Machine-learning estimates, not calculations

Pm-3m Ti3AlN(110) on P6/mmm YbSi2(11-21) / estimated r2SCAN+rVV10 / work of separation per unit area 3.85 J/m2
I-42m Ag2BaGeS4(110) on Fm-3m ZrO2(111) / estimated r2SCAN+rVV10 / work of separation per unit area 0.51 J/m2
orthorhombic Pd$_3$S(110) on top of tetragonal WB(001) / estimated r2SCAN+rVV10 / work of separation per unit area 3.03 J/m2
cubic GaP(111)B on top of cubic K$_2$O(111) / estimated r2SCAN+rVV10 / work of separation per unit area 1.45 J/m2
enargite-type Cu$_3$PSe$_4$(110) on top of rhombohedral MgCN$_2$(01-12) / estimated r2SCAN+rVV10 / work of separation per unit area 0.28 J/m2
P-6m2 NbN(10-10) on P63/mmc Nb2GaC(10-10) / estimated r2SCAN+rVV10 / work of separation per unit area 1.91 J/m2
tetragonal VNi$_3$(101) on top of tetragonal Ta$_2$B(101) / estimated r2SCAN+rVV10 / work of separation per unit area 5.82 J/m2
orthorhombic Ta$_5$B$_6$(010) on top of cubic Nb$_3$Al$_2$C(100) / estimated r2SCAN+rVV10 / work of separation per unit area 4.76 J/m2
B20 PdGa(100) on top of cubic V$_3$Si(110) / estimated r2SCAN+rVV10 / work of separation per unit area 3.91 J/m2
AlB2-type YSi$_2$(10-11) on top of trigonal Ti$_2$O(10-10) / estimated r2SCAN+rVV10 / work of separation per unit area 3.31 J/m2
CrB-type NiB(010) on top of orthorhombic SrSnO$_3$(010) / estimated r2SCAN+rVV10 (remark: this method failed a lab check: work of separation) / work of separation per unit area 1.67 J/m2
cubic Co$_2$MnSi(111) on top of cubic PbTe(111) / estimated r2SCAN+rVV10 (remark: this method failed a lab check: work of separation) / work of separation per unit area 1.92 J/m2
CaCu5-type ThIr$_5$(11-21) on top of fcc Pd(110) / estimated r2SCAN+rVV10 / work of separation per unit area 4.17 J/m2
cubic ZrMo$_2$(110) on top of fcc Au(110) / estimated r2SCAN+rVV10 / work of separation per unit area 3.82 J/m2
P63/mmc Ti3SiC2(0001) on F-43m CdTe(111)B / estimated r2SCAN+rVV10 (remark: this method failed a lab check: work of separation) / work of separation per unit area 2.88 J/m2
cubic GeTe(111) on top of tetragonal Ba$_2$ZrO$_4$(110) / estimated r2SCAN+rVV10 / work of separation per unit area 0.67 J/m2
orthorhombic TiSi(210) on top of rock-salt HoN(100) / estimated r2SCAN+rVV10 (remark: this method failed a lab check: work of separation) / work of separation per unit area 1.9 J/m2
hcp Lu(0001) on top of rhombohedral Ba$_3$Nb$_2$O$_8$(0001) / estimated r2SCAN+rVV10 (remark: this method failed a lab check: work of separation) / work of separation per unit area 0.83 J/m2
monoclinic TaSe$_3$(10-2) on top of orthorhombic Nb$_2$B$_3$(010) / estimated r2SCAN+rVV10 / work of separation per unit area 2.31 J/m2
Ti(0001)–Ca-terminated orthorhombic perovskite-structured CaTiO$_3$(010) interface / estimated r2SCAN+rVV10 (remark: this method failed a lab check: a work of adhesion's change between two substrates) / interface separation energy 1.86 J/m2
orthorhombic Nb$_2$B$_3$(010) on top of trigonal MgCl$_2$(0001) / estimated r2SCAN+rVV10 (remark: this method failed a lab check: work of separation) / work of separation per unit area 0.43 J/m2
cubic ScSb(100) on top of cubic MgRh$_2$O$_4$(100) / estimated r2SCAN+rVV10 (remark: this method failed a lab check: work of separation) / work of separation per unit area 3.16 J/m2
Ama2 Sr2SnS4(100) on P-3m1 Ba3MgNb2O9(11-20) / estimated r2SCAN+rVV10 / work of separation per unit area 1.05 J/m2
P6/mmm YSi2(10-11) on P-3m1 ZrTe2(0001) / estimated r2SCAN+rVV10 / work of separation per unit area 0.48 J/m2
I4/mcm Hf2Si(001) on I-42d AgInTe2(001) / estimated r2SCAN+rVV10 (remark: this method failed a lab check: work of separation) / work of separation per unit area 2.55 J/m2
hexagonal Ti(0001) on top of tetragonal Hf$_2$Si(101) / estimated r2SCAN+rVV10 / work of separation per unit area 4.09 J/m2
fcc Co(110) on top of orthorhombic K$_2$PtS$_2$(011) / estimated r2SCAN+rVV10 (remark: this method failed a lab check: work of separation) / work of separation per unit area 1.27 J/m2
cubic HfC(100) on top of fergusonite GdNbO$_4$(110) / estimated r2SCAN+rVV10 (remark: this method failed a lab check: work of separation) / work of separation per unit area 1.14 J/m2
cubic CdS(111)B on top of cubic AlAs(111)A / estimated r2SCAN+rVV10 / work of separation per unit area 2.05 J/m2
CsCl-type TmTl(110) on top of tetragonal InGaAs$_2$(112) [zincblende (110)] / estimated r2SCAN+rVV10 (remark: this method failed a lab check: work of separation) / work of separation per unit area 1.51 J/m2
Fm-3m NdS(100) on P4/mmm TiAl(110) / estimated r2SCAN+rVV10 / work of separation per unit area 1.92 J/m2
L21 Co$_2$FeAl(110) on top of trigonal Ni$_2$In$_3$(10-10) / estimated r2SCAN+rVV10 / work of separation per unit area 2.76 J/m2